Values estimated by a neural network (not calculations):

Task: estimate the ML-r²SCAN result for a CrB2/InGaP2(001) stack.
Answer: interfacial energy γ 1.54 J/m^2

Task: estimate the ML-r²SCAN result for a TiAl3/Si(111) stack.
Answer: interfacial energy γ 1.06 J/m^2

Q: What does ML-r²SCAN give for a TiZn2/In2AsP(001) stack?
A: The interfacial energy γ is 0.29 J/m^2.

Q: What does ML-r²SCAN give for YB12 on 6H-SiC(000-1)?
A: The interfacial energy γ is 1.58 J/m^2.